Machine-learning estimates, not calculations

Compound; Space group; System; Functional; Remark; Result
zincblende cadmium telluride; F-43m, #216; defect pair of phosphorus substituting for tellurium and silver substituting for cadmium (P_Te–Ag_Cd); ML-estimated hybrid DFT (HSE06); -; binding energy (positive if they attract) (Ag_Cd(0) + P_Te(-1) → Ag_Cd–P_Te(-1)) 0.11 eV
monoclinic hafnia; -; defect pair of niobium substituting for hafnium and boron substituting for hafnium (Nb_Hf–B_Hf); ML-predicted hybrid DFT (HSE06); -; binding energy (positive if they attract) (B_Hf(+1) + Nb_Hf(+1) → B_Hf–Nb_Hf(+2)) 0.21 eV
ordered Hf0.5Zr0.5O2; Pc, #7; defect pair of interstitial zirconium and yttrium substituting for hafnium (Zr_i–Y_Hf), chemically ordered alloy; surrogate hybrid DFT (HSE06); -; binding energy (positive if they attract) (Y_Hf(-1) + Zr_i(+1) → Y_Hf–Zr_i(0)) 0.41 eV
wurtzite zinc oxide; P63mc, #186; defect pair of strontium substituting for zinc and sulfur substituting for oxygen (Sr_Zn–S_O); ML-hybrid DFT (HSE06); -; binding energy (positive if they attract) (S_O(0) + Sr_Zn(0) → S_O–Sr_Zn(0)) -0.29 eV
diamond-cubic germanium; Fd-3m, #227; diffusion of the Hf_Ge-Vac_Ge complex, +2 charge state; estimated hybrid DFT (HSE06); -; migration barrier 1.81 eV
diamond cubic Si; Fd-3m; interstitial H next to interstitial Li; surrogate hybrid DFT (HSE06); -; binding energy (positive if they attract) (H_i(-1) + Li_i(+1) → H_i–Li_i(0)) 1.09 eV
3C-silicon carbide; -; defect pair of a chromium interstitial defect and chlorine substituting for carbon (Cr_i–Cl_C); estimated hybrid DFT (HSE06); -; binding energy (positive if they attract) (between neutral defects) 1.04 eV
hexagonal lanthana; -; defect pair of a beryllium interstitial defect and a lanthanum vacancy defect (Be_i–Vac_La); ML-hybrid DFT (HSE06); shallow levels aren't counted; transition level above valence band (+1/-1) 1.26 eV
C; Fd-3m; Si on C's site next to interstitial K; ML-hybrid DFT (HSE06); -; binding energy (positive if they attract) (between neutral defects) -0.19 eV
zincblende Si0.5Ge0.5; -; defect pair of a sodium interstitial defect and a cobalt interstitial defect (Na_i–Co_i), chemically ordered alloy; estimated hybrid DFT (HSE06); shallow levels aren't counted; transition level above valence band (+1/0) 1.01 eV
beta-Si3N4; P63/m; La on Si's site next to a vacancy of Si; ML-predicted hybrid DFT (HSE06); shallow levels aren't counted; transition level below conduction band (-2/-3) 3.1 eV
rutile GeO2; P42/mnm; Y on Ge's site next to interstitial Li; ML-predicted hybrid DFT (HSE06); -; binding energy (positive if they attract) (between neutral defects) 3.69 eV